{"compound": "Fe2V4Zr2Hf", "space_group": "P3m1", "method": "ML-r²SCAN", "predicted bandgap [eV]": 0.00}
{"compound": "SrHfV2O8(001) surface", "space_group": "C2/m", "system": "from the bulk band edges", "method": "ML-r²SCAN", "VBM depth below vacuum [eV]": 5.71}
{"compound": "Y2P4S13", "space_group": "C222_1", "system": "temperature: 300 K", "method": "ML-r²SCAN", "lattice contribution to thermal conductivity in the isotopically pure limit [W m⁻¹ K⁻¹]": 0.90}
{"compound": "ZnxCd1−xSe (x = 0.3125)/In0.5Al0.5As0.0625P0.9375 heterostructure, pseudomorphic on InP(001)", "method": "ML-HSE06 + SOC", "remark": "this method failed a lab check", "conduction-band edge of In0.5Al0.5As0.0625P0.9375 above that of Zn0.3125Cd0.6875Se [eV]": 0.60}